## monoclinic Eu2Ac2O5 (No. 14)
ML-DFT (r2SCAN) results
cohesive energy: 6.17 eV/atom